1. a-B–Al–Si–O–N (14.5 at.% B, 13.3 at.% Al, 12.5 at.% Si, 46 at.% O and 13.7 at.% N): ML-r²SCAN+rVV10 (remark: a learned potential made the glass) Young's modulus E 98 GPa
2. a-Al26Hf11.7O62.3: ML-r²SCAN+rVV10 (remark: a learned potential made the glass) Young's modulus E 157 GPa
3. amorphous tungsten-boron-hydrogen (44 at.% W, 23 at.% B and 33 at.% H, ρ = 1.558 g/cm³): ML-r²SCAN+rVV10 (remark: a learned potential made the glass) Young's modulus E 148 GPa
4. amorphous Si77P11Fe9Ge3 oxide: ML-r²SCAN+rVV10 (remark: a learned potential made the glass) Young's modulus E 63 GPa
5. amorphous C51H33Si7N9 at 1.987 g/cm³: ML-r²SCAN+rVV10 (remark: a learned potential made the glass) Young's modulus E 120 GPa
6. amorphous Si50Ca35Ge15 oxide: ML-r²SCAN+rVV10 (remark: a learned potential made the glass) Young's modulus E 68 GPa
7. a-Te22.4Bi13.1O64.5: ML-r²SCAN+rVV10 (remark: a learned potential made the glass) Young's modulus E 41.3 GPa
8. a-Bi24.2Nb5.5Ti5.9Al1.1O63.4: ML-r²SCAN+rVV10 (remark: a learned potential made the glass) Young's modulus E 58 GPa